At the ML-r2SCAN meta-GGA level, Pd and As on each other's sites in PdAsSe (space group P213) (charge: 0) shows an energy to exchange two nearby atoms of 2.09 eV. According to ML-r2SCAN meta-GGA, the Mg–Zr antisite pair in orthorhombic Zr2Mg3 (space group Fdd2, orthorhombic) (charge: 0) has an energy to exchange two nearby atoms of 0.47 eV.